# Predictions of a model fitted to DFT for known or invented materials (not calculations)

Ag₅As₆Ga (space group Cmmm, orthorhombic) was studied in ML-r2SCAN, where its formation energy from the elements equals 0.09 eV/atom. Within ML-r2SCAN, Na2Sr3LiCl9 (space group P-62m) is found to have a formation energy from the elements of -2.53 eV/atom. Within ML-r2SCAN, NiGdGe (space group Pnma, orthorhombic) is found to have a formation energy from the elements of -0.77 eV/atom. Within ML-r2SCAN, PtCoGa2 (space group I4/mmm) is found to have a formation energy from the elements of -0.36 eV/atom. rutile-type FeO₂ was studied in ML-r2SCANh, where its formation energy from the elements equals -1.41 eV/atom. WMn₃Sb₄ (space group P-3m1, trigonal) was studied in ML-r2SCAN+rVV10, where its formation energy from the elements equals -0.04 eV/atom. Mg₂Ta₃Co₄B₁₂ (space group P-3m1, trigonal) was studied in ML-LDA, where its formation energy from the elements equals -0.53 eV/atom. Within ML-r2SCAN, Ni₂Sc₅As (space group I4/mcm, tetragonal) is found to have a formation energy from the elements of -0.64 eV/atom. Ca3Ir4Al4 (space group P31m) was studied in ML-r2SCAN, where its formation energy from the elements equals -0.72 eV/atom. Within ML-r2SCAN, Co₂Ti₈Ho₂SiS₄ (space group I-4m2, tetragonal) is found to have a formation energy from the elements of -1.09 eV/atom. TiInSr₂S₅ (space group Cmc2₁, orthorhombic) was studied in ML-r2SCAN, where its formation energy from the elements equals -1.74 eV/atom. Within ML-r2SCAN, Ba₃P₂F₄ (space group C222₁, orthorhombic) is found to have a formation energy from the elements of -3.07 eV/atom.